Machine-learning estimates, not calculations

{"formula": "Pm-3m NdCd(110) on top of P213 rhodium silicide (110)", "xc": "estimated r2SCAN+rVV10", "work of separation [J m⁻²]": 2.69}
{"formula": "Cmcm scandium monogermanide (111) on top of Cmcm SrSn(010)", "xc": "estimated r2SCAN+rVV10", "work of separation [J m⁻²]": 1.05}
{"formula": "P21/m Pt6Si5(001) on top of P-3m1 neodymium oxysulfide (0001)", "xc": "estimated r2SCAN+rVV10", "remark": "this method failed a lab check: work of separation", "work of separation [J m⁻²]": 1.51}
{"formula": "Imma BaPbO3(121) on F-43m SiC(110)", "xc": "estimated r2SCAN+rVV10", "work of separation [J m⁻²]": 2.63}
{"formula": "Mo(110) on Al2SiO5(001) (andalusite structure)", "xc": "estimated r2SCAN+rVV10", "remark": "this method failed a lab check: a work of adhesion's change between two substrates", "work of separation [J m⁻²]": 1.47}
{"formula": "P63/mmc V2GaC(10-10) on top of Pnnm copper diselenide (010)", "xc": "estimated r2SCAN+rVV10", "work of separation [J m⁻²]": 1.38}
{"formula": "wolframite-type magnesium tungstate (010) with a barium(110) overlayer", "xc": "estimated r2SCAN+rVV10", "remark": "this method failed a lab check: a work of adhesion's change between two substrates", "work of separation [J m⁻²]": 1.07}
{"formula": "P63/mmc scandium monotelluride (10-13) on top of P-3m1 CaZn2P2(0001)", "xc": "estimated r2SCAN+rVV10", "remark": "this method failed a lab check: work of separation", "work of separation [J m⁻²]": 1.3}
{"formula": "Co2Si-type dinickel silicide (100) with an yttrium(0001) overlayer", "xc": "estimated r2SCAN+rVV10", "remark": "this method has passed no lab check, and failed one on pairs that react", "work of separation [J m⁻²]": 3.62}
{"formula": "R-3 antimony triiodide (0001) on top of Cmcm La3TaO7(110)", "xc": "estimated r2SCAN+rVV10", "work of separation [J m⁻²]": 0.42}
{"formula": "C2/c Ta6S(001) on top of P-3m1 CaZn2P2(0001)", "xc": "estimated r2SCAN+rVV10", "remark": "this method failed a lab check: work of separation", "work of separation [J m⁻²]": 3}
{"formula": "Pnma PtSi(100) on I4/mmm WSi2(101)", "xc": "estimated r2SCAN+rVV10", "work of separation [J m⁻²]": 3.1}
{"formula": "Pm-3m AuZn(110) on top of Fd-3m SrPd2(100)", "xc": "estimated r2SCAN+rVV10", "work of separation [J m⁻²]": 2.56}
{"formula": "Pa-3 RuTe2(111) on P63mc BeO(10-10)", "xc": "estimated r2SCAN+rVV10", "work of separation [J m⁻²]": 0.37}
{"formula": "Fm-3m Co(100) on P63/mmc WSe2(0001)", "xc": "estimated r2SCAN+rVV10", "remark": "this method failed a lab check: work of separation", "work of separation [J m⁻²]": 1.05}
{"formula": "P6/mmm vanadium diboride (10-11) on top of Pbcn calcium metaborate (001)", "xc": "estimated r2SCAN+rVV10", "remark": "this method failed a lab check: work of separation", "work of separation [J m⁻²]": 0.66}